ML-r²SCAN+U shifted to the HSE06 gap gives Ba2FeOsO6 (R-3m) a refractive index for 589 nm light polarised normal to the c axis of 2.58. ML-DFT-r2SCAN predicts that intermetallic Y7Al17Cu4Au3 (Pmm2, no. 25) has a R(650 nm) of 57.4 %.